ML-DFT (r2SCAN) predicts that Sc2RbSb2O2 (P-6m2) has an estimated E_gap of 0.0 eV. ML-DFT (r2SCAN) gives LaSnF7 (P21) an estimated E_gap of 6.4 eV. ML-DFT (r2SCAN) predicts that Ba4B2ON4 (Cmce) has an estimated E_gap of 3.0 eV. ML-DFT (r2SCAN) predicts that Bi2CaSb (I-42d) has an estimated E_gap of 0.0 eV. ML-r2SCAN+rVV10 gives BaZn3O4 (P2/c) an estimated E_gap of 2.0 eV. ML-DFT (r2SCAN) predicts that Mn4CoLiP8 (R3m) has an estimated E_gap of 0.0 eV. ML-DFT (r2SCAN) gives PtAlTeO6 (P42nm) an estimated E_gap of 0.0 eV. ML-DFT (r2SCAN) gives InCo4Y (F-43m) an estimated E_gap of 0.0 eV. ML-DFT (r2SCAN) gives Dy10Ru8O3 (C2/m) (remark: 4f levels left out) an estimated E_gap of 0.0 eV. ML-r2SCAN+rVV10 gives PtBr3 (R-3) an estimated E_gap of 1.0 eV. ML-DFT (r2SCAN) gives Ti4MnGaSb6 (P-4m2) an estimated E_gap of 0.0 eV. ML-DFT (r2SCAN) predicts that MgSr3Ca (C2/m) has an estimated E_gap of 0.0 eV. ML-DFT (r2SCAN) gives YTi3Sn2C2 (P3m1) an estimated E_gap of 0.0 eV. ML-r2SCAN+U predicts that Co2FeCdF8 (P2/m) has an estimated E_gap of 2.2 eV. ML-rev-vdW-DF2 gives PaKCl6 (C2/m) an estimated E_gap of 2.4 eV. ML-DFT (r2SCAN) predicts that BiRhSc (P4/nmm) has an estimated E_gap of 0.0 eV.